compound	theory	remark	density [g/cm³]
amorphous Zr49Y27La24 oxide	ML-r2SCAN+rVV10	a learned potential made the glass	5.60
(La2O3)0.42(Ta2O5)0.32(Nb2O5)0.26 glass	ML-r2SCAN+rVV10	a learned potential made the glass	6.44